1. zircon-type ZrSiO4 (110)/tetragonal BaZrO3 (100) interface: ML-r2SCAN+rVV10 interfacial dipole 1.4 eV
2. hexagonal InN (11-20)/monoclinic HfSe3 (001) interface: ML-r2SCAN+rVV10 interfacial dipole 0.1 eV
3. face-centered cubic Pt (111)/orthorhombic K2PtS2 (011) interface: ML-r2SCAN+rVV10 interfacial dipole 3.5 eV
4. cubic TiPtGe (110)/TiO2 (100) (P4_2/mnm) interface: ML-r2SCAN+rVV10 interfacial dipole -1.0 eV
5. Fm-3m K2PdCl6(110) on Pm-3m RbGeI3(100), fit 3: ML-r2SCAN+rVV10 interfacial dipole 1.0 eV
6. Fm-3m LaSe(100) on Cmc21 Bi2SiO5(110): ML-r2SCAN+rVV10 interfacial dipole -0.2 eV
7. cubic BAs (110)/orthorhombic LaBO3 (101) interface: ML-r2SCAN+rVV10 interfacial dipole 0.9 eV
8. tetragonal Pt2Si (112)/cubic Cu3TaSe4 (100) interface: ML-r2SCAN+rVV10 interfacial dipole 0.9 eV
9. trigonal BeF2 (10-11)/cubic RbI (100) interface: ML-r2SCAN+rVV10 interfacial dipole 1.5 eV
10. P63mc CdSe(11-20) on Fm-3m MgO(100): ML-r2SCAN+rVV10 interfacial dipole 0.9 eV
11. monoclinic Ta6S (001)/cubic HfO2 (111) interface: ML-r2SCAN+rVV10 interfacial dipole 0.1 eV
12. cubic SrF2 (111)/tetragonal ZnCN2 (100) interface: ML-r2SCAN+rVV10 interfacial dipole -0.7 eV
13. P63/mmc AuSn(0001) on Amm2 BaTiO3(100), fit 3: ML-r2SCAN+rVV10 interfacial dipole 0.4 eV
14. tetragonal Rb2HgO2 (110)/monoclinic Y2SiO5 (20-1) interface, coincidence cell 2: ML-r2SCAN+rVV10 interfacial dipole -1.7 eV
15. cubic HfC (100)/cubic MgS (100) interface, coincidence cell 2: ML-r2SCAN+rVV10 interfacial dipole 0.1 eV
16. orthorhombic TiSi (001)/rhombohedral NaBiO3 (0001) interface: ML-r2SCAN+rVV10 interfacial dipole 0.3 eV
17. R-3m NiCl2(0001) on Fm-3m LiH(100): ML-r2SCAN+rVV10 interfacial dipole 0.3 eV
18. hexagonal Cr2AlC (0001)/2H delafossite AgAlO2 (10-10) interface: ML-r2SCAN+rVV10 interfacial dipole 0.2 eV
19. hexagonal K3As (0001)/cubic GaP (110) interface: ML-r2SCAN+rVV10 interfacial dipole -2.1 eV
20. cubic GaAs (111)B/tetragonal CuGaS2 (110) interface: ML-r2SCAN+rVV10 interfacial dipole -0.3 eV
21. cubic Si (100)/high-temperature BaSiO3 (001) interface: ML-r2SCAN+rVV10 interfacial dipole 3.3 eV
22. hexagonal Ti (0001)/rhombohedral RhF3 (0001) interface: ML-r2SCAN+rVV10 interfacial dipole -1.9 eV
23. zircon-type ZrSiO4 (100)/orthorhombic perovskite BaTiO3 (010) interface: ML-r2SCAN+rVV10 interfacial dipole 1.5 eV
24. Fm-3m HfC(100) on R-3m RbYS2(10-14): ML-r2SCAN+rVV10 interfacial dipole 0.9 eV
25. orthorhombic Fe3C (010)/Rb3Sb (10-10) (P6_3/mmc) interface: ML-r2SCAN+rVV10 interfacial dipole 2.6 eV
26. cubic RhSi (110)/hexagonal ZnO (11-20) interface: ML-r2SCAN+rVV10 interfacial dipole 0.5 eV
27. cubic Na2S (111)/monoclinic MgV2O6 (001) interface: ML-r2SCAN+rVV10 interfacial dipole -1.3 eV
28. I-42d ZnSnAs2(110) on I41/amd TiO2(101): ML-r2SCAN+rVV10 interfacial dipole -0.3 eV
29. rhombohedral NaErS2 (10-14)/cubic SrTiO3 (100) interface: ML-r2SCAN+rVV10 interfacial dipole 0.4 eV
30. C2/c ZrMo2O8(001) on R-3c GaF3(0001): ML-r2SCAN+rVV10 interfacial dipole -1.8 eV
31. Pnma GdGaO3(001) on P63/mmc BN(0001): ML-r2SCAN+rVV10 interfacial dipole 0.1 eV
32. Cmcm MgTi2O5(001) on I-42d ZnSnP2(110): ML-r2SCAN+rVV10 interfacial dipole -1.1 eV